Surrogate-model predictions for known or invented materials (not simulated directly)

Within ML-r2SCAN+rVV10, C₁₅H₁₆Bi₂O [Cc, no. 9] is found to have a hole effective mass of 5 m0.
Within ML-r2SCAN+rVV10, F1 K1 S2 Zr1 [P2₁/m, no. 11] is found to have a hole effective mass of 1.0 m0.
Cd1 Cl1 I1 [C2/m, no. 12] was studied in ML-r2SCAN+rVV10, where its hole effective mass equals 1.3 m0.
C₁₇H₁₆Ba₂S₃ [P-1, no. 2] was studied in ML-r2SCAN+rVV10, where its hole effective mass equals 6 m0.
As4 Ce2 Li3 O12 Rb1 [C2/m, no. 12] was studied in ML-r2SCAN+rVV10, where its hole effective mass equals 41 m0.
Within ML-r2SCAN+rVV10, FrSnAs [R3m] is found to have a hole effective mass of 0.4 m0.
H4 Se1 Si1 [Amm2, no. 38] was studied in ML-r2SCAN+rVV10, where its hole effective mass equals 1.3 m0.
Within ML-r2SCAN, Ca2PdPuO6 [Fm-3m] is found to have a hole effective mass of 1.5 m0.
Rb2CeNpS4 [P2/m] was studied in ML-r2SCAN+rVV10, where its hole effective mass equals 8 m0.
Eu1 Ga2 S2 Se2 [C2, no. 5] was studied in ML-r2SCAN+rVV10, where its hole effective mass equals 29 m0.
Ag3 Br2 I1 S3 Se6 [Pmna, no. 53] was studied in ML-r2SCAN, where its hole effective mass equals 1.9 m0.
Li1 Mg14 Mo1 Ni4 O20 [Pm, no. 6] was studied in ML-r2SCAN+U, where its hole effective mass equals 10 m0.
Mo1 Na1 O6 Te1 [P-31c, no. 163] was studied in ML-r2SCAN, where its hole effective mass equals 5 m0.
Within ML-r2SCAN, Mg1 O6 Pa1 Sb1 [P-31c, no. 163] is found to have a hole effective mass of 2.6 m0.
C₁₅H₁₈N₂O₂ [P1, no. 1] was studied in ML-r2SCAN+rVV10, where its hole effective mass equals 10 m0.
Within ML-r2SCAN+rVV10, Mg2 O4 S2 [I-42d, no. 122] is found to have a hole effective mass of 5 m0.